Estimates, from a fitted model

At room temperature, VAg2AsO6 has an ML-estimated band gap of 2.36 electron-volts.